TiAg2RuF10 (F222) was studied in ML-r2SCAN shifted to the HSE06 gap, where its maximum theoretical PV efficiency for a 0.5-micrometer-thick absorber (direct absorption only) equals 12.4 %.